Surrogate-model predictions

- o-hafnia in Pca21, orthorhombic, pair made of a substitutional iron impurity at the hafnium site and beryllium in an interstitial position (Fe_Hf–Be_i): surrogate HSE06 (remark: shallow levels aren't counted) transition level (2−/0) above Ev 4.91 eV